Machine-learning estimates, not calculations

1. P63/mmc WSe2(0001) on Immm RbO(001): surrogate r²SCAN+rVV10 work of separation 0.28 J m-2
2. F-43m ZnSe(100)/Pnma SrSnO3(101) stack: surrogate r²SCAN+rVV10 work of separation 1.13 J m-2
3. F-43m YNiBi(100) on P42/mnm ZnSb2O6(100): surrogate r²SCAN+rVV10 work of separation 2.46 J m-2
4. R-3m Cs2O(0001) on P-3m1 CaZn2As2(0001): surrogate r²SCAN+rVV10 work of separation 0.38 J m-2
5. Fm-3m CaS(100)/I4/mmm Th2N2Te(103) stack: surrogate r²SCAN+rVV10 work of separation 0.88 J m-2
6. Fm-3m LaH2(111)/Cmc21 BaZnF4(010) stack: surrogate r²SCAN+rVV10 (remark: this method failed a lab check: work of separation) work of separation 0.63 J m-2
7. Fm-3m Pt(111)/P4/nmm LaCuOSe(100) stack: surrogate r²SCAN+rVV10 (remark: this method failed a lab check: work of separation) work of separation 1.64 J m-2
8. P-3m1 Ni2In3(01-11)/Pm-3m PrHg(110) stack: surrogate r²SCAN+rVV10 work of separation 1.91 J m-2
9. NbSi2(11−21) covered by Al(111): surrogate r²SCAN+rVV10 (remark: this method has passed no lab check, and failed one on pairs that react) work of separation 2.69 J m-2
10. P63/mmc Nb2GaC(0001)/F-43m CdTe(111)A stack: surrogate r²SCAN+rVV10 (remark: this method failed a lab check: work of separation) work of separation 2.28 J m-2
11. P63/mmc Zr(10-10)/Pm-3m SrHg(100) stack: surrogate r²SCAN+rVV10 work of separation 2.23 J m-2
12. Cmcm CaTi2O4(001)/Fm-3m NiSi2(110) stack: surrogate r²SCAN+rVV10 work of separation 1.68 J m-2
13. Im-3m Ta(110)/C2/c CaGa4O7(110) stack: surrogate r²SCAN+rVV10 (remark: this method failed a lab check: work of separation) work of separation 2.57 J m-2
14. Fm-3m GeTe(110) on F-43m LiAlGe(110): surrogate r²SCAN+rVV10 work of separation 1 J m-2
15. Im-3m Li(110)/Fm-3m Rb2PtCl6(110) stack: surrogate r²SCAN+rVV10 (remark: this method failed a lab check: work of separation) work of separation 1.84 J m-2
16. Pm-3m NbIr3(100) on Im-3m W(100): surrogate r²SCAN+rVV10 work of separation 5.99 J m-2